Estimated by a model fitted to DFT

α-quartz SiO2, Nb substituting for Si and a vacant Si site side by side by ML-estimated HSE06 (remark: shallow levels aren't counted) → -2/-3 level relative to the VBM 5.41 eV
4H-SiC, Cl_C-Ti_Si complex by ML-estimated HSE06 (remark: shallow levels aren't counted) → E(0/-1) − E_VBM 2.73 eV
silicon, first-neighbour pair formed by Mg on the Si sublattice and Bi on the Si sublattice by surrogate HSE06 (remark: shallow levels aren't counted) → 0/-1 ionization level above the VBM 0.34 eV
rutile GeO2, nearest-neighbour configuration of As occupying one O site and substitutional Te on the O site by ML-HSE06 (remark: shallow levels aren't counted) → (+3/+2) level measured from the valence band maximum 1.27 eV
cubic Sc2O3 (space group Ia-3), interstitial Be next to interstitial H by ML-estimated HSE06 (remark: shallow levels aren't counted) → location of ε(+1/-1) above the valence band edge 5.2 eV
wurtzite BeO, Ta at a site normally held by Be in the first coordination shell of an extra N atom between lattice sites by ML-predicted HSE06 (remark: shallow levels aren't counted) → thermodynamic 0/-2 level above the valence band 7.02 eV
zinc-blende ZnTe, vacancy left by a missing Zn atom with a single O interstitial as its nearest neighbour by surrogate HSE06 (remark: shallow levels aren't counted) → position of the +1/0 level above the VBM 0.07 eV
sphalerite ZnSe, Ge on Zn's site next to Ge on Zn's site by ML-predicted HSE06 (remark: shallow levels aren't counted) → +2/0 ionization level above the VBM 1.46 eV